Predictions of a model fitted to DFT for known or invented materials.

ML-DFT-r2SCAN predicts that amorphous Mo45Nb34W21 oxide (remark: a learned potential made the glass) has a low-frequency dielectric constant of 14.8. ML-DFT-r2SCAN gives amorphous zinc-tellurium-selenium (31 at.% Zn, 50 at.% Te and 19 at.% Se) (remark: a learned potential made the glass) a low-frequency dielectric constant of 19.7. ML-DFT-r2SCAN predicts that amorphous Mg/B-doped Al<sub>2</sub>O<sub>3</sub> (20 cation % Mg and 4 cation % B) (remark: a learned potential made the glass) has a low-frequency dielectric constant of 8.4. ML-DFT-r2SCAN gives amorphous Nb91Si9 oxide (remark: a learned potential made the glass) a low-frequency dielectric constant of 21.1. ML-DFT-r2SCAN predicts that amorphous Sc52Se27S21 (remark: a learned potential made the glass) has a low-frequency dielectric constant of 17.0. ML-DFT-r2SCAN gives amorphous Fe87Nb13 oxide (remark: a learned potential made the glass) a low-frequency dielectric constant of 17.6. ML-DFT-r2SCAN predicts that amorphous B45Zr30Ta25 oxynitride with 38% N (remark: a learned potential made the glass) has a low-frequency dielectric constant of 16.3. ML-DFT-r2SCAN gives a-Si<sub>17.7</sub>B<sub>15.2</sub>Y<sub>9.3</sub>O<sub>28.9</sub>N<sub>28.9</sub> (remark: a learned potential made the glass) a low-frequency dielectric constant of 9.2.